At the ML-HSE06 + SOC level, the junction between In<sub>0.1875</sub>Al<sub>0.125</sub>Ga<sub>0.6875</sub>As<sub>0.1875</sub>P<sub>0.8125</sub> and MgS grown on InP(001) (remark: this method failed a lab check) shows an electron barrier from the first layer into the second of 0.6 eV.

According to ML-HSE06 + SOC, In0.25Ga0.75N/In0.25Al0.75N on GaN(10−10) (remark: this method failed a lab check) has an electron barrier from the first layer into the second of 0.7 eV.

At the ML-HSE06 + SOC level, the junction between ZnTe and MgS grown on AlP<sub>0.6875</sub>Sb<sub>0.3125</sub>(110) (remark: this method failed a lab check) shows an electron barrier from the first layer into the second of -0.1 eV.

At the ML-HSE06 + SOC level, the junction between GeSn (Sn fraction 0.0625) and Si<sub>0.21875</sub>Ge<sub>0.75</sub>Sn<sub>0.03125</sub> grown on Si<sub>0.5</sub>Ge<sub>0.5</sub>(001) (remark: this method failed a lab check) shows an electron barrier from the first layer into the second of 0.0 eV.

At the ML-HSE06 + SOC level, the junction between GaAsP (P fraction 0.625) and In<sub>0.0625</sub>Al<sub>0.3125</sub>Ga<sub>0.625</sub>P grown on InP(001) (remark: this method failed a lab check) shows an electron barrier from the first layer into the second of 0.0 eV.

According to ML-HSE06 + SOC, the junction between InGaP (In fraction 0.5625) and InGaAs (In fraction 0.5) grown on InP(110) (remark: this method failed a lab check) has an electron barrier from the first layer into the second of -0.3 eV.

At the ML-HSE06 + SOC level, the junction between In<sub>0.625</sub>Al<sub>0.375</sub>As<sub>0.875</sub>Sb<sub>0.125</sub> and AlSb grown on InAs(001) (remark: this method failed a lab check) shows an electron barrier from the first layer into the second of 0.9 eV.

At the ML-HSE06 + SOC level, the junction between InAsP (P fraction 0.4375) and MgSe grown on InAs(110) (remark: this method failed a lab check) shows an electron barrier from the first layer into the second of 1.1 eV.

At the ML-HSE06 + SOC level, CdTe/AlSb on InSb(110) (remark: this method failed a lab check) shows an electron barrier from the first layer into the second of 0.3 eV.

According to ML-HSE06 + SOC, CdS0.5625Se0.4375/InP on Cd0.75Mg0.25Se(110) (remark: this method failed a lab check) has an electron barrier from the first layer into the second of 0.0 eV.

At the ML-HSE06 + SOC level, the junction between Cd<sub>0.125</sub>Mg<sub>0.875</sub>Se<sub>0.875</sub>Te<sub>0.125</sub> and AlGaAs (Al fraction 0.9375) grown on GaSb(110) (remark: this method failed a lab check) shows an electron barrier from the first layer into the second of -0.2 eV.

According to ML-HSE06 + SOC, the junction between InAlN (In fraction 0.125) and AlGaN (Al fraction 0.875) grown on Al<sub>0.1875</sub>Ga<sub>0.8125</sub>N(0001) (remark: this method failed a lab check) has an electron barrier from the first layer into the second of 0.5 eV.

At the ML-HSE06 + SOC level, the junction between SiGe (Ge fraction 0.03125) and SiGe (Ge fraction 0.40625) grown on Sn(001) (remark: this method failed a lab check) shows an electron barrier from the first layer into the second of 0.2 eV.

At the ML-HSE06 + SOC level, the junction between Al<sub>0.3125</sub>Ga<sub>0.6875</sub>As<sub>0.9375</sub>Sb<sub>0.0625</sub> and SiGe (Ge fraction 0.40625) grown on GaAs(110) (remark: this method failed a lab check) shows an electron barrier from the first layer into the second of -0.4 eV.

At the ML-HSE06 + SOC level, the junction between AlGaN (Al fraction 0.6875) and InGaN (In fraction 0.125) grown on GaN(10−10) (remark: this method failed a lab check) shows an electron barrier from the first layer into the second of -1.0 eV.

At the ML-HSE06 + SOC level, the junction between In<sub>0.6875</sub>Ga<sub>0.3125</sub>As<sub>0.8125</sub>P<sub>0.1875</sub> and AlGaSb (Al fraction 0.8125) grown on GaAs(001) (remark: this method failed a lab check) shows an electron barrier from the first layer into the second of 0.4 eV.

At the ML-HSE06 + SOC level, the junction between Al<sub>0.25</sub>Ga<sub>0.75</sub>As<sub>0.6875</sub>P<sub>0.3125</sub> and In<sub>0.4375</sub>Al<sub>0.0625</sub>Ga<sub>0.5</sub>As grown on GaAs(110) (remark: this method failed a lab check) shows an electron barrier from the first layer into the second of -0.5 eV.

According to ML-HSE06 + SOC, the junction between AlGaSb (Al fraction 0.125) and HgMgS (Hg fraction 0.6875) grown on InP(001) (remark: this method failed a lab check) has an electron barrier from the first layer into the second of -1.1 eV.

At the ML-HSE06 + SOC level, the junction between GaAsP (P fraction 0.6875) and InAlP (In fraction 0.1875) grown on GaAs(110) (remark: this method failed a lab check) shows an electron barrier from the first layer into the second of -0.2 eV.

According to ML-HSE06 + SOC, the junction between InAsP (P fraction 0.75) and InAsP (P fraction 0.4375) grown on InP(001) (remark: this method failed a lab check) has an electron barrier from the first layer into the second of -0.1 eV.

According to ML-HSE06 + SOC, the junction between In<sub>0.625</sub>Al<sub>0.1875</sub>Ga<sub>0.1875</sub>As and Al<sub>0.3125</sub>Ga<sub>0.6875</sub>As<sub>0.0625</sub>Sb<sub>0.9375</sub> grown on InP(001) (remark: this method failed a lab check) has an electron barrier from the first layer into the second of 0.8 eV.

At the ML-HSE06 + SOC level, the junction between In<sub>0.0625</sub>Al<sub>0.25</sub>Ga<sub>0.6875</sub>N and InAlN (In fraction 0.25) grown on ZnO(0001) (remark: this method failed a lab check) shows an electron barrier from the first layer into the second of 0.0 eV.

According to ML-HSE06 + SOC, the junction between GaAs and AlAsSb (Sb fraction 0.6875) grown on GaSb(001) (remark: this method failed a lab check) has an electron barrier from the first layer into the second of 1.0 eV.

According to ML-HSE06 + SOC, the junction between MgTe and AlAsSb (Sb fraction 0.8125) grown on GaSb(001) (remark: this method failed a lab check) has an electron barrier from the first layer into the second of -0.4 eV.